Surrogate-model predictions

With estimated r2SCAN+rVV10, we obtain for orthorhombic Mo2C(010)/cubic ScPt(111) an ideal work of separation of 3.56 J m-2.
With estimated r2SCAN+rVV10, we obtain for hexagonal Pt2B(0001)/cubic Rb2S(111) (remark: this method failed a lab check: work of separation) an ideal work of separation of 0.49 J m-2.